Predictions of a model fitted to DFT for possibly hypothetical materials (not first-principles results):

Calculations on Ag₂NaF (P4/mmm) with ML-r2SCAN yield a ρ_0λ along the best axis of 15.6 ×10⁻¹⁶ Ω m². With ML-r²SCAN+U, we obtain for Sr2MnScO6 (P21/c) a ρ_0λ along the best axis of 33.2 ×10⁻¹⁶ Ω m². Calculations on Sc₅AlGa₆ (Immm) with ML-r2SCAN yield a ρ_0λ along the best axis of 17.7 ×10⁻¹⁶ Ω m². With ML-r2SCAN, we obtain for IrPt2 (Cmcm) a ρ_0λ along the best axis of 4.82 ×10⁻¹⁶ Ω m². Calculations on NbIrSi (Pbam) with ML-r2SCAN yield a ρ_0λ along the best axis of 37.1 ×10⁻¹⁶ Ω m². Calculations on Ti₄SnN₂Se (P-6m2) with ML-r2SCAN yield a ρ_0λ along the best axis of 9.9 ×10⁻¹⁶ Ω m². Calculations on Cr₆Sn₂S (P2₁/c) with ML-r2SCAN yield a ρ_0λ along the best axis of 42.1 ×10⁻¹⁶ Ω m². Calculations on SrRh2As2 (P21/c) with ML-r2SCAN yield a ρ_0λ along the best axis of 28.3 ×10⁻¹⁶ Ω m². With ML-r²SCAN+rVV10, we obtain for GeBi₃ (Pmm2) a ρ_0λ along the best axis of 11.9 ×10⁻¹⁶ Ω m². With ML-r2SCAN, we obtain for Y₂Ni₂In (Cmmm) a ρ_0λ along the best axis of 10.4 ×10⁻¹⁶ Ω m². Calculations on La₂Au₅Pd₉ (I4/mmm) with ML-r2SCAN yield a ρ_0λ along the best axis of 20.9 ×10⁻¹⁶ Ω m². With ML-r²SCAN+rVV10, we obtain for Sr₄AlP₄ (P4₂/nmc) a ρ_0λ along the best axis of 34.2 ×10⁻¹⁶ Ω m². Calculations on Ti₃GeBN (P-3m1) with ML-r2SCAN yield a ρ_0λ along the best axis of 16.1 ×10⁻¹⁶ Ω m². With ML-r2SCAN, we obtain for RhPt₅Zn₄ (P4/mmm) a ρ_0λ along the best axis of 9.4 ×10⁻¹⁶ Ω m². Calculations on ScBi3 (P63/mmc) with ML-r2SCAN yield a ρ_0λ along the best axis of 13.3 ×10⁻¹⁶ Ω m². With ML-r2SCAN, we obtain for RaCa2Al12Ga4Rh (P-62m) a ρ_0λ along the best axis of 16.8 ×10⁻¹⁶ Ω m².